amorphous Mg19Se81 by ML-r²SCAN with HSE06's shift (remark: a learned potential made the glass; this method failed a lab check) => estimated Tauc gap 1.66 eV